Q: What does ML-r2SCAN give for the AlMnSeTi4Zn (11-20) surface (space group R3m)?
A: The work function is 4.09 eV.

Task: estimate the ML model of a dielectric-dependent hybrid with spin–orbit coupling result for PbSn0.75Zr0.25O3/Ba0.5Sr0.5Hf0.75Ti0.25O3, strained to PbSnO3 (001) (remark: this method failed a lab check).
Answer: electron barrier from the first layer into the second 0.16 eV